Learned estimates of DFT results for known or invented materials (not first-principles results):

ML-r2SCAN+U predicts that Mn<sub>2</sub>ScGaO<sub>6</sub> (P2<sub>1</sub>/m) has a largest gap in the phonon spectrum of 0 1/cm.
ML-r2SCAN+rVV10 with HSE06 band edges predicts that a cubic VN(100)/cubic ScN(100) Schottky contact (remark: this method failed a lab check) has a p-type Schottky barrier of 0.9 eV.
ML-r2SCAN+rVV10 gives Cu<sub>2</sub>HgSnSe<sub>4</sub> (I-42m) an elastic constant C<sub>66</sub> of 30 GPa.
ML-r2SCAN meta-GGA predicts that RbCs<sub>2</sub>CaGe<sub>3</sub>Si (P2<sub>1</sub>2<sub>1</sub>2<sub>1</sub>) has a magnetic moment per atom of 0.00 Bohr magnetons per atom.
ML-r2SCAN shifted to the HSE06 gap gives BaSe4O13 (C2/c) a zero-frequency electronic refractive index of 1.7.
ML-r2SCAN meta-GGA predicts that InF<sub>3</sub> (indium fluoride) (Im-3) has a hydrostatic pressure coefficient of the energy gap of 50 meV/GPa.
ML-r2SCAN meta-GGA gives Ta4GaSiC2 (P-6m2) an absorptive part of the interband relative permittivity at 3 eV of 16.
ML-r2SCAN meta-GGA gives ZrMoGe (I4/mmm) a phonon free energy F<sub>ph</sub>(298 K) of -11 meV per atom.